Approximate values: calculated results with some random noise added.

If you need the band offset VBM(Mo0.25W0.75Se2) − VBM(YOI) for the 2D heterostructure YOI/W0.75Mo0.25Se2 (remark: this method failed a lab check: barrier for holes), approximate r²SCAN+rVV10 with HSE06 band edges gives about 1.16 eV.
The approximate DFT-HSE06 number for the E_bind (neutral defects, positive if bound) of a Si_As-Ga_As pair in zinc-blende GaAs (F-43m) is 0.55 eV.
Applied to In vacancy in bixbyite In2O3 (Ia-3) (remark: the host may rearrange around v_In(+1)), approximate DFT-HSE06 gives the (+1/0) thermodynamic transition level below the conduction band edge as about 1.4 eV.
The predicted E_bind (neutral defects, positive if bound) for a V_O-C_O pair in monoclinic Ga2O3, using approximate DFT-HSE06, is 1.00 eV.
Evaluating the three-dimensional migration energy for Li migration by the interstitial mechanism in Y2O3 (Ia-3, bixbyite, charge +1) with approximate DFT-r2SCAN gives 0.8 eV.
The short answer is that the approximate DFT-r2SCAN shift of the VBO and CBO (In0.5Ga0.5As − InP) for As- or P-site Sb at the In0.5Ga0.5As-on-InP(001) interface (1.43×10¹⁴ per cm²) is about 0.0 eV.
If approximate DFT-r2SCAN is used for Mg in place of Al or In at the interface of In0.5Al0.5As on InP(001) (0.72×10¹⁴ per cm²), the resulting segregation energy E_seg from the In0.5Al0.5As interior is 0.01 eV.
Here the three-dimensional migration energy for diffusion of the Al_Ir-V_Ir complex in fcc Ir is given by approximate DFT-r2SCAN as about 2.66 eV.
Our approximate DFT-r2SCAN estimate of the activation energy for diffusion for diffusion of the Ga_Ni-V_Ni complex in fcc Ni is 2.8 eV.
The approximate DFT-r2SCAN result for the segregation energy E_seg from the Si0.5Ge0.5 interior of an interstitial oxygen impurity at the film-substrate interface of Si0.5Ge0.5 on Si(111) (1.95×10¹⁴ per cm²) (remark: the alloy is an ordered stand-in) is about 0.04 eV.
